Predictions of a model fitted to DFT for real and hypothetical materials (not first-principles results).

## La4MgSn3Hg4 [Pm]
ML-DFT (r2SCAN) results
electrical resistivity times electron MFP: 87 ×10⁻¹⁶ Ω m²

## Ca4FeGe7O28Zr4 [P1, triclinic]
ML-DFT (r2SCAN) results
magnetization: 0.085 T